Estimated by a model fitted to DFT

monoclinic gallium sesquioxide, (Zr_{Ga} + C_{i}) complex / estimated hybrid DFT (HSE06) / binding energy (positive if they attract) (Fermi level at the host's own trapped hole's level): -0.8 eV
wurtzite aluminium nitride, (Mg_{Al} + Sc_{Al}) complex / ML-predicted hybrid DFT (HSE06) / binding energy (positive if they attract) (Mg_Al(-1) + Sc_Al(0) → Mg_Al–Sc_Al(-1)): 0 eV
wurtzite GaN (space group P63mc), K on Ga's site next to Mn on Ga's site / estimated hybrid DFT (HSE06) / binding energy (positive if they attract) (between neutral defects): 1.32 eV
baddeleyite-type hafnium(IV) oxide, (Fe_{Hf} + H_{i}) complex / ML-estimated hybrid DFT (HSE06) / binding energy (positive if they attract) (Fe_Hf(-2) + H_i(+1) → Fe_Hf–H_i(-1)): 1.14 eV
4H-carborundum, (Au_{Si} + Te_{Si}) complex / ML-hybrid DFT (HSE06) / binding energy (positive if they attract) (Au_Si(-2) + Te_Si(0) → Au_Si–Te_Si(-2)): 1.34 eV